Estimates for ideal, clean interfaces

Formula  Theory  Remark  Result
P4/mmm FeNi(001) on Fm-3m RbI(100)  ML-r2SCAN+rVV10  this method failed a lab check: work of separation  ideal work of separation (W_sep) 0.35 J m⁻²
Zr (0001)–Si-terminated FeSi-type CoSi (111) interface  ML-r2SCAN+rVV10  this method has passed no lab check, and failed one on pairs that react  separation work 4.66 J m⁻²
Pt(111) on OsO2(110) (rutile structure)  ML-r2SCAN+rVV10  this method has passed no lab check, and failed one on pairs that react  separation work 1.98 J m⁻²
TiSi2 (111) (Fddd) on top of B2 ThTe (100)  ML-r2SCAN+rVV10  -  ideal work of separation (W_sep) 3.45 J m⁻²
hexagonal Zr5Ge3 (10-10) on top of rhombohedral KHoS2 (10-14)  ML-r2SCAN+rVV10  this method failed a lab check: work of separation  ideal work of separation (W_sep) 1.62 J m⁻²
CsCl-type YAg (111) on top of tetragonal CdSnAs2 (110)  ML-r2SCAN+rVV10  this method failed a lab check: work of separation  ideal work of separation (W_sep) 2.63 J m⁻²
TiO2 (101) (I41/amd) on top of orthorhombic Ca2SiO4 (010)  ML-r2SCAN+rVV10  -  ideal work of separation (W_sep) 1.27 J m⁻²
Cu3Au (111)–calcium hexaboride-type LaB6 (111) interface  ML-r2SCAN+rVV10  this method has passed no lab check, and failed one on pairs that react  separation work 1.72 J m⁻²